Estimated by a model fitted to DFT

At the ML-HSE06 level, a Li-for-Zr substitution neighboring a N interstitial in zircon (ZrSiO4) shows a binding energy (positive if they attract) (Li_Zr(-3) + N_i(-1) → Li_Zr–N_i(-4)) of -1.02 eV.
According to ML-HSE06, a Br-for-As substitution neighboring a Zr-for-In substitution in CuAu-type InGaAs2 (an ordered alloy) has a binding energy (positive if they attract) (Fermi level at the conduction band's bottom) of -0.14 eV.